- orthorhombic Hf₃MgCo₃ [Cmcm, #63]: ML-r²SCAN elastic modulus c13 96 GPa
- rhombohedral Ni₃B₇O₁₃Cl [R3c, #161]: ML-r2SCAN+U elastic modulus c13 80 GPa
- orthorhombic NbZnInAu₃ [Fmm2, #42]: ML-r²SCAN elastic modulus c13 105 GPa
- rhombohedral Tm₃Nb₄ [R3̄, #148]: ML-r²SCAN elastic modulus c13 67 GPa
- trigonal HfNb₃Ga₂C₂ [P3m1, #156]: ML-r²SCAN elastic modulus c13 124 GPa
- triclinic AcTiNbO₆ [P1, #1]: ML-r²SCAN elastic modulus c13 90 GPa
- rhombohedral CaAg₄MoIn₂ [R3̄m, #166]: ML-r²SCAN elastic modulus c13 45 GPa
- orthorhombic Sr₄TiAl₅Te₂Os₆ [Immm, #71]: ML-r²SCAN elastic modulus c13 51 GPa
- tetragonal IrFe₅Al₄ [P4/mmm, #123]: ML-r²SCAN elastic modulus c13 117 GPa
- rhombohedral Sc₂Te₃ [R3̄, #148]: ML-r2SCAN+rVV10 elastic modulus c13 25 GPa
- orthorhombic ScHf₃Ir₄ [Pmmm, #47]: ML-r²SCAN elastic modulus c13 173 GPa
- triclinic Si₂₆H₂₆Cu₂N₈O₈ [P1̄, #2]: ML-r2SCAN+rVV10 elastic modulus c13 13 GPa